Learned estimates of DFT results for known or invented materials:

| crystal | theory | interface energy per unit area [J m⁻²] |
|---|---|---|
| Ti3Pt5 on InP(110) | ML-DFT-r2SCAN | 0.77 |
| TiPt8 on α-Ga2O3(0001) | ML-DFT-r2SCAN | 1.20 |
| Hf2Si on β-Ga2O3(001) | ML-DFT-r2SCAN | -2.60 |
| film of Ni3Si on CdTe(001) | ML-DFT-r2SCAN | 1.32 |
| film of LaIr5 on Si(111), with Be segregation | ML-DFT-r2SCAN | -1.64 |
| film of Ti3Pd5 on Ga2AsP(001) | ML-DFT-r2SCAN | 0.32 |
| film of Ta2Co on AlP(001) | ML-DFT-r2SCAN | 0.86 |
| film of V2AlC on SiGe(100) | ML-DFT-r2SCAN | 0.82 |
| film of ScB2 on CdTe(001) | ML-DFT-r2SCAN | 0.94 |
| film of Fe on AlP(110) | ML-DFT-r2SCAN | 3.65 |
| film of Hf on H-terminated diamond(111) | ML-DFT-r2SCAN | 0.96 |
| film of Fe2B on GaAs(100) | ML-DFT-r2SCAN | 2.60 |
| film of HfW2 on Si(100), with Pt segregation | ML-DFT-r2SCAN | 0.09 |
| film of Zr6FeAl2 on InP(100) | ML-DFT-r2SCAN | -0.95 |
| film of ScAl3 on 6H-SiC(000-1) | ML-DFT-r2SCAN | 1.61 |
| film of Ni3B on ZnS(110) | ML-DFT-r2SCAN | 1.50 |
| film of Be on ZnO(0001) | ML-DFT-r2SCAN | -4.71 |
| film of NbRh on 6H-SiC(0001) | ML-DFT-r2SCAN | 0.73 |
| film of Ir on InGaAs2(001) | ML-DFT-r2SCAN | 1.05 |
| film of ZrN on AlGaAs2(001) | ML-DFT-r2SCAN | 1.34 |
| PtIn2 on In2AsP(001) | ML-DFT-r2SCAN | 0.91 |
| film of Ca5Ge3 on 3C-SiC(110) | ML-DFT-r2SCAN | 1.85 |
| Zr2Pd on AlAs(110) | ML-DFT-r2SCAN | 0.22 |
| film of LaIr5 on BP(110) | ML-DFT-r2SCAN | 0.32 |
| film of Ti3Rh5 on AlGaAs2(110) | ML-DFT-r2SCAN | 0.76 |
| film of Hf5Ga3 on β-Ga2O3(001) | ML-DFT-r2SCAN | -2.01 |
| film of VSn2 on 6H-SiC(0001) | ML-DFT-r2SCAN | 1.60 |
| film of Sr5Ge3 on c-BN(001) | ML-DFT-r2SCAN | 3.65 |
| V2H on CdTe(110) | ML-DFT-r2SCAN | 1.12 |
| Ca5Au3 on CdS(10-10) | ML-DFT-r2SCAN | -2.30 |
| PtBi on BAs(110) | ML-DFT-r2SCAN | 0.99 |
| film of TiP on ZnO(10-10) | ML-DFT-r2SCAN | -0.28 |